Task: estimate the ML-r2SCAN+rVV10 with HSE06 band edges result for cubic SrHg(100) on top of cubic SrO(100), fit 2 (remark: this method failed a lab check).
Answer: electron barrier 2.01 eV

Task: estimate the ML-DFT (r2SCAN) result for a-SiO2/(Na,Rb)O_x/a-HfO2 (Na:Rb = 75:25 in the interlayer) (remark: a learned potential made the glass; this method failed a lab check; the HfO2 is largely crystalline).
Answer: threshold shift -1.846 V

Task: estimate the ML-r2SCAN+rVV10 result for monolayer BiOBr on ZrSiTe.
Answer: unrelaxed work of separation 0.21 J/m²

Q: What does ML-r2SCAN+rVV10 give for the neutral V_Al defect in triclinic Ga2TlAlAs4 [#2] (Al-rich)?
A: The defect formation energy is 3.56 eV.

Q: What does ML-r2SCAN+rVV10 give for tin-selenium-sulfur glass (5 at.% Sn, 84 at.% Se and 11 at.% S) (remark: a learned potential made the glass)?
A: The density is 4.08 g/cm³.

Q: What does ML-hybrid DFT (HSE06) give for AlRe3O12 [C2/c]?
A: The energy of formation is -1.81 eV/atom.

Q: What does ML-r2SCAN+rVV10 give for the (10-10) surface of hexagonal AgCl [#186]?
A: The ionization energy is 6.40 eV.

Task: estimate the ML-r2SCAN+U+rVV10 result for the (10-1) surface of monoclinic MoTaRhO7 [#4].
Answer: ionization energy 6.93 eV

Q: What does ML-r2SCAN+rVV10 with HSE06 band edges give for Fm-3m K2SiF6(110) on Ia-3 Gd2O3(110), fit 2 (remark: 4f levels left out)?
A: The valence offset (film less substrate) is -4.29 eV.

Q: What does ML-DFT (r2SCAN) give for orthorhombic Au9In12Ta2La6Ca3 [#35]?
A: The plasma frequency is 2.12 eV.

Q: What does ML-r2SCAN+rVV10 give for the neutral V_Y defect in orthorhombic AlY3Sb4 [#62] (Y-rich)?
A: The defect formation energy is 4.33 eV.

Q: What does ML-DFT (r2SCAN) give for the neutral V_Al defect in cubic Hf7AlN8 [#225] (Al-rich)?
A: The defect formation energy is -0.05 eV.

Task: estimate the ML-r2SCAN+rVV10 result for amorphous C65N27Si8 at 1.977 g/cm³ (remark: a learned potential made the glass).
Answer: Young's modulus 151 GPa

Task: estimate the ML-r2SCAN+rVV10 result for Pnma PdSi(011) on Fm-3m BaTe(100) (remark: this method failed a lab check).
Answer: work of separation 0.77 J/m²

Q: What does ML-RPBE give for the (111) surface of NbRuPtCu [Pmmm]?
A: The adsorption energy of CH3 by RPBE is 0.47 eV.

Q: What does ML-r2SCAN+rVV10 give for monoclinic RhAg2Te2 [#12]?
A: The plasma frequency is 3.31 eV.